Properties predicted by machine learning for real and hypothetical materials (not calculations):

Crystal & Symmetry & System & Functional & Remark & Result \\
\hline
KRb₃Si₂F₁₂ & P4₁2₁2 & - & ML-r²SCAN & - & G-modulus 13.2 GPa \\
melt-quenched amorphous Al₂O₃–Sc₂O₃ (85 mol% Al₂O₃, 15 mol% Sc₂O₃) & - & - & ML-r²SCAN & a learned potential made the glass & zero-frequency dielectric constant 10.0 \\
KSr2Tl3I8 & P3c1 & - & ML-G0W0 with spin-orbit coupling & - & estimated energy gap 4.51 eV \\
V₂ReNi₂ intermetallic & P4/mbm & - & ML-GGA-PBEsol & - & compression modulus 267 GPa \\
yttrium palladium oxide (Y₂PdO₄) & Pbca & - & ML-r²SCAN & - & clamped-ion dielectric permittivity ε(∞) 5.58 \\
trirutile-type MnSb₂O₆ & - & (221) surface plane & ML-r²SCAN & - & workfunction 5.68 eV \\
lead holmium sulfide (PbHo₂S₄) & Pnma & antisite sulfur on the lead sublattice & ML-HSE & further charges may be stable; 4f levels left out & (0/+) level relative to the valence band maximum 0.60 eV \\
Ca₂As₂Te & I4/mmm & - & ML-r²SCAN+rVV10 & - & plasma frequency 5.08 eV \\